Surrogate-model predictions

formula & method & remark & result \\
\hline
Au(111) on a TiAl-terminated Ti₃AlN(111) substrate & ML-predicted r2SCAN+rVV10 & this method has passed no lab check, and failed one on pairs that react & reversible work per unit area to separate the interface into two free surfaces 3.32 J m-2 \\
cubic YAg(100) on an orthorhombic CaCl₂(100) substrate & ML-predicted r2SCAN+rVV10 & this method failed a lab check: work of separation & work per unit area to separate the interface into two free surfaces 0.61 J m-2 \\